Estimates, from a fitted model

# ML-estimated Debye temperature Θ_D [K]; ML-estimated shear modulus μ [GPa]; ML-estimated atomic volume [Å³]
YGa3, 280, 36.7, 19.3
Lu0.77Sc0.23MnSi, 360, 68, 17.2
Be2Pt, 400, 82, 10.3
ZnGeSb2, 260, 28.6, 28
KScSnS4, 240, 16.3, 26
DyZnSb, 270, 42.9, 23
Y2Os2Se7, 220, 33.7, 22
Ag2HgGeS4, 200, 17.0, 23
BeIr, 430, 137, 10.8
K2Zn(SiSe3)2, 190, 11.7, 27
CaIrSi, 280, 45.0, 19.0
LaHg4Sb12, 170, 21.4, 29
DyNi2Ga2C, 330, 58, 14.0
HoMgAg4, 240, 32.3, 19.3
CaZn2Pt, 240, 30.4, 18.9
BaSiAg2Se4, 180, 15.9, 26